Neural-network predictions for materials that may not exist (not calculations):

We ran ML-r²SCAN+rVV10 on Cd(0001) on KBr(001) (rock salt structure) (remark: this method failed a lab check) and found that its reversible work per unit area to separate the interface into two free surfaces is 0.29 J m⁻².
We ran ML-hybrid DFT (HSE06) on Ti3CoCu2S8 (R-3m) and found that its predicted VBM–CBM gap is 0.00 eV.
We ran ML-DFT (r2SCAN) on amorphous Si56La44 oxynitride with 23% N (remark: a learned potential made the glass) and found that its formation energy per atom (ΔEf) is -2.85 eV/atom.
When amorphous Ba0.7Si0.3O0.95N0.24 on InAlAs2 is calculated with ML-r²SCAN with hybrid band edges (remark: a learned potential made the glass; this method failed a lab check), the ΔEc (barrier for electrons) is 1.21 eV.
When the junction between CaxPb1−xGeO3 (x = 0.5) and LaGaO3 on a (001) LSAT substrate is calculated with an ML model of a dielectric-dependent hybrid + SOC (remark: this method failed a lab check), the conduction band offset Ec(LaGaO3) − Ec(Ca0.5Pb0.5GeO3) is 3.03 eV.
When CrRhSr3 (Pmmn) is calculated with ML-DFT (r2SCAN), the predicted VBM–CBM gap is 0.00 eV.
We ran ML-DFT (r2SCAN) on a dilute P impurity in iridium (Ir) (Fm-3m) and found that its solution energy relative to the elemental solute is 1.24 eV.
We ran ML-hybrid DFT (HSE06) on N on O's site in Al2Zn3Ag2O7 (C2/m) (remark: further charges may be stable) and found that its (+/0) level relative to the valence band maximum is 0.01 eV.